Estimated by a model fitted to DFT

Pmmn RuB2(001) on R-3c AlF3(0001) was studied in surrogate r2SCAN+rVV10 (remark: this method failed a lab check: work of separation), where its work of interfacial separation equals 1.04 J/m².
the cubic YZn (110)/cubic CoGa (110) interface was studied in surrogate r2SCAN+rVV10, where its work of interfacial separation equals 2.87 J/m².
Within surrogate r2SCAN+rVV10, the orthorhombic PbCl2 (100)/zircon-type ZrSiO4 (110) interface is found to have a work of interfacial separation of 0.59 J/m².
Within surrogate r2SCAN+rVV10, P63/mmc Ti(0001) on Pm-3m YbIn(110) is found to have a work of interfacial separation of 2.89 J/m².
Within surrogate r2SCAN+rVV10, Fm-3m CeO2(110) on Fm-3m MgO(100) is found to have a work of interfacial separation of 0.76 J/m².
Within surrogate r2SCAN+rVV10, TaB (101) (CrB structure) with a CuAu (101) overlayer (remark: this method has passed no lab check, and failed one on pairs that react) is found to have a work of separation (WoS) of 3.22 J/m².
Within surrogate r2SCAN+rVV10, the tetragonal Sn (100)/cubic ErAuSn (110) interface (remark: this method failed a lab check: work of separation) is found to have a work of interfacial separation of 1.64 J/m².
the orthorhombic Ag2GeS3 (100)/cubic Rb2SnCl6 (110) interface was studied in surrogate r2SCAN+rVV10, where its work of interfacial separation equals 0.2 J/m².
Within surrogate r2SCAN+rVV10, P63/mmc Co(0001) on P-31m PbSb2O6(11-20) (remark: this method failed a lab check: work of separation) is found to have a work of interfacial separation of 2.31 J/m².
Within surrogate r2SCAN+rVV10, the hexagonal CdS (10-10)/trigonal La2O2S (0001) interface is found to have a work of interfacial separation of 0.89 J/m².
Within surrogate r2SCAN+rVV10, ZnWO4 (010) (wolframite structure) with a TiN (001) overlayer (remark: this method failed a lab check: a work of adhesion's change between two substrates) is found to have a work of separation (WoS) of 0.93 J/m².
the anti-ThCr2Si2-type La2BiO2 (101)/tetragonal Sr2Nb5O9 (001) interface was studied in surrogate r2SCAN+rVV10, where its work of interfacial separation equals 0.97 J/m².
Within surrogate r2SCAN+rVV10, Pnma Ir2Si(001) on R-3m LiPb(10-11) is found to have a work of interfacial separation of 2.45 J/m².
the tetragonal AlInP2 (112) [zincblende (110)]/orthorhombic perovskite NaMgF3 (010) interface was studied in surrogate r2SCAN+rVV10, where its work of interfacial separation equals 0.53 J/m².
Cmcm CaAg(001) on Cmcm Sr2Ta2O7(010) was studied in surrogate r2SCAN+rVV10 (remark: this method failed a lab check: work of separation), where its work of interfacial separation equals 1.1 J/m².
the tetragonal Zr5Te4 (100)/rhombohedral Bi2Te3 (0001) interface was studied in surrogate r2SCAN+rVV10 (remark: this method failed a lab check: work of separation), where its work of interfacial separation equals 0.36 J/m².
the orthorhombic PtSi (101)/cubic PbS (110) interface was studied in surrogate r2SCAN+rVV10 (remark: this method failed a lab check: work of separation), where its work of interfacial separation equals 1.1 J/m².
P213 PdGa(100) on Pna21 BiInO3(010) was studied in surrogate r2SCAN+rVV10 (remark: this method failed a lab check: work of separation), where its work of interfacial separation equals 1.22 J/m².
the cubic Fe3O4 (110)/marcasite-type NiSb2 (110) interface was studied in surrogate r2SCAN+rVV10, where its work of interfacial separation equals 1.42 J/m².
the fcc Ac (111)/hexagonal Na3Sb (10-10) interface was studied in surrogate r2SCAN+rVV10 (remark: this method failed a lab check: work of separation), where its work of interfacial separation equals 0.64 J/m².
Pnma Pt3Ge2(100) on P213 PtAl(110) was studied in surrogate r2SCAN+rVV10, where its work of interfacial separation equals 3.33 J/m².
the cubic ScPd3 (110)/orthorhombic Ti6Ge5 (011) interface was studied in surrogate r2SCAN+rVV10, where its work of interfacial separation equals 3.75 J/m².
Within surrogate r2SCAN+rVV10, P63/mmc Cr2AlC(0001) on P63/mmc Nb4AlC3(0001) is found to have a work of interfacial separation of 5.33 J/m².
Pm-3m Ti3AlN(110) on I41/amd Mo2N(001) was studied in surrogate r2SCAN+rVV10, where its work of interfacial separation equals 4.75 J/m².
SiO2 (101) (α-cristobalite structure) with a CuPd (110) overlayer was studied in surrogate r2SCAN+rVV10 (remark: this method failed a lab check: a work of adhesion's change between two substrates), where its work of separation (WoS) equals 0.35 J/m².
Within surrogate r2SCAN+rVV10, the tetragonal Y2BiO2 (001)/orthorhombic SrHfO3 (010) interface (remark: this method failed a lab check: work of separation) is found to have a work of interfacial separation of 1.13 J/m².
Within surrogate r2SCAN+rVV10, the fcc Cu (100)/tetragonal Th2N2Te (101) interface (remark: this method failed a lab check: work of separation) is found to have a work of interfacial separation of 1.22 J/m².
the hexagonal Zr5Si3 (10-10)/cubic MgAg (110) interface was studied in surrogate r2SCAN+rVV10, where its work of interfacial separation equals 2.65 J/m².
Within surrogate r2SCAN+rVV10, the α-Al (110)/fluorite-type HgF2 (110) interface (remark: this method failed a lab check: work of separation) is found to have a work of interfacial separation of 3.58 J/m².
the B2 TiTc (111)/cubic YH2 (111) interface was studied in surrogate r2SCAN+rVV10, where its work of interfacial separation equals 2.5 J/m².
Within surrogate r2SCAN+rVV10, the cubic Laves phase NdPt2 (100)/tetragonal TiAl (110) interface is found to have a work of interfacial separation of 3.65 J/m².
Within surrogate r2SCAN+rVV10, P63/mmc Ta4AlC3(0001) on I4/mmm Sr2TiO4(110) (remark: this method failed a lab check: work of separation) is found to have a work of interfacial separation of 1.6 J/m².